To the reader: each result here is what a machine-learned model estimates the named functional would give, not a calculation or measurement. Some random noise has been added.

Question: For the nearest-neighbour configuration of one C atom in place of a host Ti atom and one Ru atom in place of a host Sr atom in SrTiO3 (I4/mcm) (remark: all defects neutral), what is the defect-defect binding energy in ML-predicted HSE06? Answer: 1.2 eV.
We report the ML-predicted HSE06 pairwise binding energy for one B atom in an interstitial position with Sb substituting for Ge as its nearest neighbour in germanium (remark: all defects neutral) as 0.0 eV.
In ML-predicted r2SCAN, the interfacial segregation energy associated with the Mo3Ge/Si(111) heterointerface hosting interstitial Au (remark: an idealized interface) is about -2.1 eV.
The ML-predicted r2SCAN+rVV10 value of the work of separation after relaxation for Ba(110) in contact with bixbyite-type Sc2O3(110) across an interface containing an amount of C equivalent to 1.12 ML (remark: this method failed a lab check: a work of adhesion's change between two substrates) is 0.6 J/m2.
The pair dissociation energy (energy needed to split the neutral pair into isolated neutral defects) for the Ca_Si substitutional defect directly beside a single Ru interstitial in SiGe, according to ML-predicted HSE06, is 2.44 eV.
The neutral-interstitial binding energy that ML-predicted HSE06 assigns to an interstitial Ru atom trapped by a complex of one vacancy and four S on adjoining lattice sites in Si is about 0.80 eV.
